Q: What does ML-r2SCANh give for BaCaZr₂OS₅ (space group P2₁/m, no. 11)?
A: The static dielectric constant is 19.

Task: estimate the ML-r2SCAN result for Pb₂Cr₂O₇ (space group P1̄, no. 2).
Answer: static dielectric constant 21

Task: estimate the ML-r2SCANh result for K₄NpO₂(SO₄)₂Cl (space group P1̄, no. 2).
Answer: static dielectric constant 7

Task: estimate the ML-r2SCAN result for ZnSiF₆ (zinc fluosilicate) (space group R3̄, no. 148).
Answer: static dielectric constant 5.4

Q: What does ML-r2SCAN give for MgZrO₃ (magnesium zirconium trioxide) (space group R3c, no. 161)?
A: The static dielectric constant is 18.

Q: What does ML-B3LYP give for Gd₇Ag₈GaO₁₆ (space group Cm, no. 8)?
A: The static dielectric constant is 11.

Task: estimate the ML-r2SCAN result for Au₅Al₆O₁₂ (space group Amm2, no. 38).
Answer: static dielectric constant 12

Q: What does ML-r2SCAN give for MgSi7P2 (space group P21)?
A: The static dielectric constant is 12.

Q: What does ML-PBEsol+U give for Eu12FeB3O24 (space group C2/c)?
A: The static dielectric constant is 18.

Task: estimate the ML-r2SCAN and r2SCAN+rVV10 result for MgTm2Te4 (space group I-4).
Answer: static dielectric constant 15

Q: What does ML-r2SCAN+U and HSE06 give for Fe₂AgGeO₇ (space group C2/c, no. 15)?
A: The static dielectric constant is 19.

Task: estimate the ML-r2SCAN result for KBeAsO₄ (space group Pna2₁, no. 33).
Answer: static dielectric constant 7

Q: What does ML-r2SCAN and HSE06 give for LiRaLaTeO6 (space group P2)?
A: The static dielectric constant is 17.

Q: What does ML-r2SCAN and r2SCAN+rVV10 give for SrCaS2 (space group R-3m)?
A: The static dielectric constant is 11.

Q: What does ML-r2SCAN give for Cu₂InSbO₆ (space group R3, no. 146)?
A: The static dielectric constant is 13.

Q: What does ML-r2SCAN give for RbDyHgTe₃ (space group Cmcm, no. 63)?
A: The static dielectric constant is 15.

Task: estimate the ML-r2SCAN result for Ca₂P₂O₇ (dicalcium diphosphate) (space group Pnma, no. 62).
Answer: static dielectric constant 8

Q: What does ML-r2SCAN give for Cs₅Th₃Te₉Au₅ (space group Cmcm, no. 63)?
A: The static dielectric constant is 13.

Task: estimate the ML-r2SCAN and r2SCAN+rVV10 result for YCrI₄ (space group P2/m, no. 10).
Answer: static dielectric constant 8

Task: estimate the ML-r2SCAN result for Sc2Ru2S7 (space group P21/c).
Answer: static dielectric constant 22

Task: estimate the ML-r2SCAN and HSE06 result for HgZnHfO₄ (space group Imma, no. 74).
Answer: static dielectric constant 22

Task: estimate the ML-r2SCAN and HSE06 result for Ag₂CuPbF₆ (space group P2₁/c, no. 14).
Answer: static dielectric constant 14

Q: What does ML-r2SCAN and r2SCAN+rVV10 give for MnSiP₅ (space group P1̄, no. 2)?
A: The static dielectric constant is 22.

Task: estimate the ML-r2SCAN result for AlSi₃Mo₂N₉ (space group Fm3̄m, no. 225).
Answer: static dielectric constant 32